Formula, Functional, Remark, Work of separation W_sep without relaxation [J m-2]
HfPb on amorphous HfO2, ML-r²SCAN, a learned potential made the glass, 1.5